Rough figures, taken from calculations and perturbed at random

Compound & Symmetry & System & Functional & Remark & Result \\
\hline
diamond cubic Si & Fd-3m & B on Si's site next to interstitial Co & approximate HSE06 & - & pair binding energy (B$_{\mathrm{Si}}$′ + Co$_{\mathrm{i}}^{•}$ → (B$_{\mathrm{Si}}$–Co$_{\mathrm{i}}$)$^{×}$, energy released on pairing) 0.71 eV \\
4H-silicon carbide & - & vanadium incorporated on the Si sublattice neighboring the Si vacancy & approximate HSE06 & vanadium_Si–v_Si can rearrange into a lower defect; v_Si can rearrange into a lower defect & pair binding energy (vanadium$_{\mathrm{Si}}$′ + V$_{\mathrm{Si}}$′ → (vanadium$_{\mathrm{Si}}$–V$_{\mathrm{Si}}$)′′, energy released on pairing) 0.63 eV \\
baddeleyite-type hafnium oxide & - & Si incorporated on the Hf sublattice neighboring Sr incorporated on the Hf sublattice (Si$_{\mathrm{Hf}}$–Sr$_{\mathrm{Hf}}$) & approximate HSE06 & some electrons of Si_Hf–Sr_Hf(-4) may be the host's own; some electrons of Si_Hf(-2) may be the host's own & pair binding energy (Si$_{\mathrm{Hf}}$′′ + Sr$_{\mathrm{Hf}}$′′ → (Si$_{\mathrm{Hf}}$–Sr$_{\mathrm{Hf}}$)′′′′, energy released on pairing) -0.37 eV \\
monoclinic ZrO2 & P21/c & N on O's site next to Sr on Zr's site & approximate HSE06 & - & pair binding energy (N$_{\mathrm{O}}$′ + Sr$_{\mathrm{Zr}}$′′ → (N$_{\mathrm{O}}$–Sr$_{\mathrm{Zr}}$)′′′, energy released on pairing) -0.3 eV \\